Learned estimates of DFT results for known or invented materials (not first-principles results).

Zn2TaN3 in Cmc21
functional: ML-r²SCAN
elastic anisotropy (universal index): 0.164